Estimates, from a fitted model

# ML-estimated in-plane lattice constant [Å]; ML-estimated highest zone-centre phonon frequency [cm⁻¹]
DyMn4In8 (I4/mmm, No. 139): 8.48 217
DyZn3S4 (Pm-3n, No. 223): 6.058 349
La2Zn16Sc (R3m, No. 160): 9.07 256
MgNi2Pd5 (I4/mmm, No. 139): 4.112 266
Ca3Co2(BrO2)2 (I4/mmm, No. 139): 3.764 631
Ni0.91Co0.09Sb0.77As0.18Bi0.05S (P2_13, No. 198): 7.00 365
Ca3Cu8Ge4 (P6_3mc, No. 186): 5.494 244